These calculated values have been blurred a little, so none is exact.

Approximate r2SCAN+rVV10 with HSE06 band edges hole barrier from the bottom layer into the top layer for a GeH/antimonene van der Waals heterostructure (remark: this method failed a lab check: barrier for holes): 0.28 eV.
The approximate r2SCAN+rVV10 with HSE06 band edges number for the hole barrier from the bottom layer into the top layer of a BiOI/PtSe$_{2}$ van der Waals heterostructure (remark: this method failed a lab check: barrier for holes) is about 1.4 eV.
System: InOCl on HfS2 (remark: this method failed a lab check: barrier for holes); functional: approximate r2SCAN+rVV10 with HSE06 band edges; hole barrier from the bottom layer into the top layer: 1.80 eV.
The entry for a MoS$_{2}$/SnS$_{2}$ van der Waals heterostructure (remark: this method failed a lab check: barrier for holes) records the approximate r2SCAN+rVV10 with HSE06 band edges hole barrier from the bottom layer into the top layer as -1.11 eV.
The hole barrier from the bottom layer into the top layer obtained with approximate r2SCAN+rVV10 with HSE06 band edges for WSi2N4 on In2Se3-oct (remark: this method failed a lab check: barrier for holes) is about -0.47 eV.
Method: approximate r2SCAN+rVV10 with HSE06 band edges; property: hole barrier from the bottom layer into the top layer; structure: a Mo$_{0.5}$W$_{0.5}$Se$_{2}$/BiITe van der Waals heterostructure (remark: this method failed a lab check: barrier for holes); value: about -0.63 eV.
Method: approximate r2SCAN+rVV10 with HSE06 band edges; property: hole barrier from the bottom layer into the top layer; structure: Bi2Te2Se on GaS (remark: this method failed a lab check: barrier for holes); value: -1.16 eV.
Method: approximate r2SCAN+rVV10 with HSE06 band edges; property: hole barrier from the bottom layer into the top layer; structure: a HfSeS/GeSe van der Waals heterostructure (remark: this method failed a lab check: barrier for holes); value: about 0.72 eV.
For MoTe2 on WSe2 (remark: this method failed a lab check: barrier for holes), the hole barrier from the bottom layer into the top layer at the approximate r2SCAN+rVV10 with HSE06 band edges level of theory is -0.73 eV.
If approximate r2SCAN+rVV10 with HSE06 band edges is used for a HfSeS/Mo$_{0.75}$W$_{0.25}$Te$_{2}$ van der Waals heterostructure (remark: this method failed a lab check: barrier for holes), the resulting hole barrier from the bottom layer into the top layer is about 1.3 eV.
With the approximate r2SCAN+rVV10 with HSE06 band edges functional, the hole barrier from the bottom layer into the top layer for a SbI$_{3}$/MoTe$_{2}$ van der Waals heterostructure (remark: this method failed a lab check: barrier for holes) works out to 1.83 eV.
Result for PtTeSe on PtSe2 (remark: this method failed a lab check: barrier for holes), approximate r2SCAN+rVV10 with HSE06 band edges level, hole barrier from the bottom layer into the top layer: about -0.74 eV.
According to approximate r2SCAN+rVV10 with HSE06 band edges, the hole barrier from the bottom layer into the top layer for a Mo$_{0.5}$W$_{0.5}$Se$_{2}$/PtSSe van der Waals heterostructure (remark: this method failed a lab check: barrier for holes) equals -0.71 eV.
Estimated hole barrier from the bottom layer into the top layer for a SrFI/BiBrTe van der Waals heterostructure (remark: this method failed a lab check: barrier for holes) (approximate r2SCAN+rVV10 with HSE06 band edges): 0.74 eV.
The table lists the approximate r2SCAN+rVV10 with HSE06 band edges hole barrier from the bottom layer into the top layer for MoTeS on ZrSSe (remark: this method failed a lab check: barrier for holes) as about -0.03 eV.
Next is a MgCl$_{2}$/SnSe$_{2}$ van der Waals heterostructure (remark: this method failed a lab check: barrier for holes), where approximate r2SCAN+rVV10 with HSE06 band edges puts the hole barrier from the bottom layer into the top layer at 2.6 eV.
The value we adopt for the approximate r2SCAN+rVV10 with HSE06 band edges hole barrier from the bottom layer into the top layer of a PdSe$_{2}$/WSSe van der Waals heterostructure (remark: this method failed a lab check: barrier for holes) is 0.22 eV.
